Estimates for ideal, clean interfaces

1. LuS(100)/NaCl(110): surrogate r²SCAN+rVV10 (remark: this method failed a lab check: work of separation) ideal work of separation 0.52 J/m²
2. P-3m1 Ni2In3(10-10) on C2/m MnPS3(001): surrogate r²SCAN+rVV10 (remark: this method failed a lab check: work of separation) ideal work of separation 0.65 J/m²
3. NiAl(111)/GeS(001): surrogate r²SCAN+rVV10 (remark: this method failed a lab check: work of separation) ideal work of separation 1.67 J/m²
4. TeO2(100)/BaGeO3(001): surrogate r²SCAN+rVV10 ideal work of separation 0.67 J/m²